compound & symmetry & case & functional & remark & result \\
\hline
hexagonal AlN(11$\bar{2}$0) on top of SiC(110) (F$\bar{4}$3m) & - & - & ML-r²SCAN+rVV10 & this method failed a lab check & work of interfacial separation 3.01 J/m² \\
SrSO$_{4}$ & Pnma, No. 62 & N at the O position & ML-r²SCAN with HSE06 band edges & further charges may be stable & (0/-1) thermodynamic transition level above the valence band edge 2.73 eV \\